Surrogate-model predictions

According to ML-hybrid DFT (HSE06), the complex formed by an indium substitutional and a magnesium substitutional in Ge-I has a binding energy (In(Ge)[−] + Mg(Ge)[2−] + h⁺ ⇌ (In(Ge)-Mg(Ge))[2−], > 0 is attractive) of -0.25 eV.
At the ML-estimated hybrid DFT (HSE06) level, the complex formed by a silicon atom occupying a boron lattice site and copper at an interstitial site in c-BN (remark: shallow levels aren't counted) shows a (3+/2+) level relative to the valence band maximum of 0.37 eV.
At the estimated hybrid DFT (HSE06) level, Mo on C's site next to interstitial Ni in C (space group Fd-3m) (remark: shallow levels aren't counted) shows a (+/0) level relative to the valence band maximum of 2.92 eV.
According to surrogate hybrid DFT (HSE06), the complex formed by a phosphorus atom occupying an yttrium lattice site and carbon at an interstitial site in cubic Y₂O₃ (space group Ia-3) has a binding energy (P(Y)[0] + Cᵢ[0] ⇌ (P(Y)-Cᵢ)[0], > 0 is attractive) of 3.18 eV.
According to ML-estimated hybrid DFT (HSE06), the complex formed by a manganese atom occupying a hafnium lattice site and fluorine at an interstitial site in m-HfO₂ has a binding energy (Mn(Hf)[0] + Fᵢ[−] ⇌ (Mn(Hf)-Fᵢ)[−], > 0 is attractive) of 0.46 eV.
According to estimated DFT (r2SCAN), iron hopping between interstitial positions in cuprite Cu₂O (space group Pn-3m) (singly positive) has a migration barrier of 0.5 eV.
According to ML-estimated DFT (r2SCAN), vacancy-mediated arsenic diffusion on the oxygen sublattice in hexagonal La₂O₃ (space group P-3m1) (singly negative) has a migration barrier of 2.84 eV.
At the ML-predicted hybrid DFT (HSE06) level, the complex formed by a carbon atom occupying a nitrogen lattice site and fluorine at an interstitial site in alpha-GaN (remark: shallow levels aren't counted) shows a (0/−) level relative to the valence band maximum of 1.82 eV.
At the ML-predicted hybrid DFT (HSE06) level, the complex formed by a fluorine atom occupying a tellurium lattice site and a titanium atom occupying a zinc lattice site in ZnTe (space group F-43m) (remark: shallow levels aren't counted) shows a (3+/2+) level relative to the valence band maximum of 0.02 eV.
According to surrogate hybrid DFT (HSE06), the complex formed by a lithium atom occupying an aluminum lattice site and a missing aluminum atom in corundum (Al₂O₃) has a binding energy (Fermi energy at the valence band edge, > 0 is attractive) of 0.19 eV.
According to ML-predicted hybrid DFT (HSE06), vacancy-mediated iron diffusion on the silicon sublattice in diamond-cubic Si (space group Fd-3m) (doubly positive) has a migration barrier of 1.45 eV.
According to estimated hybrid DFT (HSE06), the complex formed by a boron atom occupying an indium lattice site and a carbon atom occupying an oxygen lattice site in bixbyite In₂O₃ has a binding energy (B(In)[0] + C(O)[2+] ⇌ (B(In)-C(O))[2+], > 0 is attractive) of 2.04 eV.
According to ML-predicted hybrid DFT (HSE06), Si on Ge's site next to interstitial C in rutile GeO2 (space group P42/mnm) has a binding energy (Si(Ge)[0] + Cᵢ[0] ⇌ (Si(Ge)-Cᵢ)[0], > 0 is attractive) of 0.45 eV.
According to surrogate DFT (r2SCAN), antimony hopping between interstitial positions in α-quartz SiO₂ (space group P3₂21) (net charge 0) has a migration barrier of 0.7 eV.
At the ML-hybrid DFT (HSE06) level, the complex formed by a silver atom occupying a silicon lattice site and an aluminum atom occupying a silicon lattice site in beta-Si₃N₄ (remark: shallow levels aren't counted) shows a (+/0) level's depth below the conduction band minimum of 5.77 eV.
According to estimated hybrid DFT (HSE06), the complex formed by a missing aluminum atom and a missing aluminum atom in wurtzite AlN (remark: shallow levels aren't counted) has a (2−/3−) level relative to the valence band maximum of 3.07 eV.